Estimates, from a fitted model

# ML-estimated highest zone-center phonon frequency [cm⁻¹]; ML-estimated Young's modulus [GPa]; ML-estimated point of fusion [K]; ML-estimated enthalpy of formation [eV/atom]; ML-estimated thermal conductivity [W/(cm K)]
Li2.47Mn3Ni0.53O8 = 670, 155, 1444, -2.02, 0.0353
Hf6Ag7F31 = 590, 42.6, 849, -3.08, 0.0091
Sr2Mg2SiGeS8 = 540, 59, 1373, -1.50, 0.0130
PrNiAsO (P4/nmm, tetragonal) = 430, 107, 1678, -1.94, 0.0316
RbSrZn2F7 = 540, 68, 1112, -3.14, 0.0137
Ni2.67Ti0.33O4 = 680, 191, 1637, -1.47, 0.052
Yb5Cr3O12 = 670, 213, 2418, -3.24, 0.0456
Sr3BRhO6 = 1100, 130, 1807, -2.68, 0.0194
Cs2As2I6 (I4/m, tetragonal) = 200, 16.8, 710, -0.82, 0.00326
Ca2Eu4As2O5 = 450, 102, 1817, -2.75, 0.0177
GdVTe3 = 230, 64, 1444, -1.03, 0.0101
K2CdSnB2F14 = 1100, 30.0, 714, -2.90, 0.0111
LiGaH2CO5 = 3100, 67, 863, -1.75, 0.0192
K2MoF6 (P42212) = 610, 35.8, 893, -2.92, 0.0207
Cu17Ga3O7 = 520, 88, 1276, -0.59, 0.076
Ni2AlSbO6 = 760, 265, 2033, -1.97, 0.074
B3TeO3F = 1800, 37.6, 707, -2.12, 0.0389
KOCP = 1900, 20.6, 657, -0.88, 0.0231
AgSCSb = 1300, 27.8, 741, 0.20, 0.0107
Li2CaCrO5 = 940, 85, 1214, -2.37, 0.0274
Ta2TiSe4 = 300, 123, 1810, -1.03, 0.0162
ZnSe2S3 = 410, 28.8, 619, -0.27, 0.0156
KTmSe2 (R-3m) = 190, 64, 1736, -1.98, 0.0295
LiTi(SiO3)2 = 1100, 167, 1666, -3.08, 0.0457
Li14SiCr3O18 = 960, 79, 1130, -2.23, 0.0332
CsLaNiC2O4 = 1600, 55, 1318, -1.84, 0.0193
KEuSnO3 = 560, 76, 1391, -2.32, 0.0198
SrGaFeO4 = 810, 97, 1684, -2.36, 0.0376
Ba3Te4InCl = 210, 39.7, 1367, -1.71, 0.0055
CuS2Cl = 430, 34.8, 534, -0.35, 0.0191
SrReH9 (P6_3/mmc, hexagonal) = 2100, 45.1, 672, -0.22, 0.0233
RbInBr4 = 230, 13.2, 642, -1.40, 0.0058